Estimates from a network trained on simulations

compound, symmetry, method, result
rhombohedral Cu3Sn4Ge2Te6Se3, R-3m, ML-r2SCAN, bulk modulus B 50 GPa
tetragonal barium niobium vanadium oxide Ba2NbVO6, I4/mmm, ML-HSE06, optical permittivity ε_opt 5.1